Estimates, from a fitted model

For each compound: ML-estimated workfunction [eV]; ML-estimated θ_D [K]
SnAs2Se6 (#146) 5.2, 173
TiHg16 4.3, 89.2
Ho0.1Sc0.9Fe4P2 (#136) 4.1, 424
Sc2CdGe2 4.0, 358
GeBaS2 4.1, 224
Y3ZrNb 3.3, 222
Hf0.6Zr1.4SnC 3.9, 382
Al15Si4 (#220) 4.3, 430
Hg0.94Sb0.06 (#225) 4.3, 86.4
Cd3Ag (#155) 4.2, 179
Sr0.98Sn1.02N2 (#186) 3.9, 395
MnH5CI3N2 4.6, 166
Sn1.17Pd0.83N2 4.8, 373
BaZnSe2 4.4, 226
SrGe4 3.8, 267
BaMn5Bi2O9 4.2, 339